{"compound": "HfAl3 in contact with CdZnTe2(110)", "method": "ML-r2SCAN with HSE06 band edges", "remark": "this method failed a lab check", "n-SBH [eV]": 0.5}